These calculated values have been blurred a little, so none is exact.

For the Eb (neutral defects, isolated defects minus complex) for a native O interstitial next to a native O interstitial in m-hafnium oxide (remark: O_i–O_i(0) is lower with its parts further apart), the approximate HSE06 hybrid DFT value is about 0.4 eV.
The table lists the approximate r2SCAN (VASP, relaxed, k points: 4) ΦBn shift for the S-on-Si defect in atomic layer 3 (site 2, next to 4 Si atoms) of the Si/amorphous Ti₀.₅₀Si₀.₅₀ junction, sample 21 as about -0.5 eV.
Approximate PBE0 puts the charge-state transition level (0/-2) referenced to the VBM for N on O's site next to N on O's site in ZrSiO4 (I41/amd) at about 3.54 eV.
Approximate HSE06 hybrid DFT puts the Eb (neutral defects, isolated defects minus complex) for Fe at an interstitial site next to substitutional In in silicon at 1.2 eV.
In the case of Li_i at the GaAs/Ge(110) heterointerface (1.46 × 10¹⁴ atoms per square centimeter), the segregation energy from bulk GaAs from approximate HSE06 hybrid DFT is about -0.11 eV.
Checked the approximate HSE06 (VASP, unrelaxed) ΔE_seg (bulk reference) for the P-on-Si defect in atomic layer 3 (site 1, next to 4 Si atoms) of the Si/amorphous Co₀.₅₀Si₀.₅₀ junction, sample 2 and got -0.74 eV.
The value we adopt for the approximate r2SCAN meta-GGA Eb ((F_O–Ta_Sn)⁺² from F_O⁺¹ + Ta_Sn⁺¹, isolated defects minus complex) of a Ta atom occupying a Sn lattice site next to a F atom occupying an O lattice site in rutile tin dioxide is -0.16 eV.
For reference, the approximate PBE0 Eb ((Mg_Al–Sc_Al)⁰ from Mg_Al⁰ + Sc_Al⁰, isolated defects minus complex) for Mg on Al's site next to Sc on Al's site in wurtzite AlN (P63mc) is about 0.08 eV.
Within the approximate r2SCAN meta-GGA approximation, the E_f^vac for vacancy-mediated Ru diffusion on the Au sublattice in gold takes the value 0.97 eV.
System: interstitial He diffusion in silicon (neutral charge state); functional: approximate HSE06 hybrid DFT; ΔEm for 3D migration: 0.5 eV.
In the case of a-HfO₂ with an AgFe overlayer (remark: a learned potential made the glass; doubtful), the p-type barrier height from approximate r2SCAN with HSE06 band edges is 4.1 eV.
For a Sc atom occupying a Zr lattice site next to a N atom occupying an O lattice site in monoclinic zirconia (remark: N_O–Sc_Zr(0) is lower with its parts further apart), approximate HSE06 hybrid DFT gives the Eb (neutral defects, isolated defects minus complex) as about 1.50 eV.
Density functional theory with approximate HSE06 hybrid DFT puts the charge-state transition level (0/-1) under the CBM for K at an interstitial site next to a C atom occupying a Si lattice site in quartz (silica) (P3₂21) (remark: the host may rearrange around C_Si–K_i(-1)) at about 1.9 eV.
Approximate r2SCAN meta-GGA ΔEm for 3D migration for F migration by the vacancy mechanism in MgO (Fm-3m, rock-salt, on O's site, paired with a vacancy of O, charge +3) (remark: The guest and the vacancy have formal charges of one sign, so they may repel, and be kept together only by the definition): 1.73 eV.
For substitutional B on Ge or Si sites at the Ge/Si(111) interface (1.95 × 10¹⁴ atoms per square centimeter), the segregation energy relative to bulk silicon at the approximate HSE06 hybrid DFT level of theory is about -0.57 eV.
For As on N's site next to Fe on Ga's site in wurtzite GaN (P63mc), the approximate HSE06 hybrid DFT Eb (neutral defects, isolated defects minus complex) is about -0.20 eV.
The approximate PBE0 result for the Eb ((Hf_Al–Y_Al)⁰ from Hf_Al⁰ + Y_Al⁰, isolated defects minus complex) of an Y atom occupying an Al lattice site next to a Hf atom occupying an Al lattice site in aluminum nitride is about 0.5 eV.
Here the band offset shift (Al₀.₂₅Ga₀.₇₅As − GaAs) for substitutional In on the Al or Ga site at the Al₀.₂₅Ga₀.₇₅As/GaAs(001) heterointerface (1.56 × 10¹⁴ atoms per square centimeter) is given by approximate r2SCAN meta-GGA as 0.0 eV.
